Estimates, from a fitted model

For each compound: ML-estimated Debye characteristic temperature [K]; ML-estimated enthalpy of formation [eV/atom]
Ti3Al0.58Ga0.42: 467 -0.30
BaPRe: 222 -0.70
Ti3AlSi2: 615 -0.73
NdAl0.81Cr0.19O3: 582 -3.56
Ti2.25Cr0.75B4 (Immm, No. 71): 960 -0.92
SmLiGe: 336 -0.75
CuHfO3Tl: 256 -2.15
PdRh4: 441 0.02